Predictions of a model fitted to DFT for real and hypothetical materials (not simulated directly):

Calculations on ZrC on InAlP2(110) with ML-r2SCAN yield an interface energy per unit area of 0.40 J/m².
Calculations on C6F2N3Br3 (P21) with ML-HSE06 yield a predicted band-gap energy of 3.87 eV.